At the ML-r²SCAN level, ordered Sn$_{0.5}$Ge$_{0.5}$F$_3$ (C2/m, #12) (T/K = 300) shows a phonon thermal conductivity of the isotopically pure crystal of 1.1 W m⁻¹ K⁻¹.
At the ML-r²SCAN level, Ag$_2$BeSiO$_4$ (I$\bar{4}$, #82) shows a direction-averaged phonon thermal conductivity of the isotopically pure crystal at 300 K from the Boltzmann transport equation with r2SCAN of 2.4 W m⁻¹ K⁻¹.